hexagonal CsTh6Ga2Sn5Ge2Si9 in P-6m2 by ML-DFT-r2SCAN -> elastic shear modulus 33.4 GPa
monoclinic ZrSnGe in C2/m by ML-DFT-r2SCAN -> elastic shear modulus 62 GPa
monoclinic Na2IrF8 in C2/m by ML-r2SCAN+rVV10 -> elastic shear modulus 11.4 GPa
Ca4Bi in I4/mmm by ML-DFT-r2SCAN -> elastic shear modulus 16.9 GPa
Al14Si2B7Mo12Au in P-6m2 by ML-DFT-r2SCAN -> elastic shear modulus 111 GPa
tetragonal Ni14GaGe in P4/mmm by ML-DFT-r2SCAN -> elastic shear modulus 90 GPa
Ra3CoN3 in P2 by ML-DFT-r2SCAN -> elastic shear modulus 17.3 GPa
monoclinic Ba2Ge2Bi in C2/m by ML-DFT-r2SCAN -> elastic shear modulus 18.2 GPa
orthorhombic CaPbO3 in C222 by ML-r2SCAN+U -> elastic shear modulus 41.5 GPa
triclinic ScHf2Ti6N11 in P-1 by ML-DFT-r2SCAN -> elastic shear modulus 152 GPa
monoclinic NiTeO4 in P2/c by ML-DFT-r2SCAN -> elastic shear modulus 83 GPa
cubic V6RhSi in Pm-3 by ML-DFT-r2SCAN -> elastic shear modulus 106 GPa